Compound  Symmetry  Functional  Remark  Result
glassy BSiAlTiOx (B:Si:Al:Ti = 34:32:17:17)  -  ML-r²SCAN with HSE06's shift  a learned potential made the glass; this method failed a lab check  estimated Tauc band gap 4.67 eV
NaTi₅O₄  R3̄m, No. 166  ML-r²SCAN+rVV10  -  formation energy per atom -2.32 eV/atom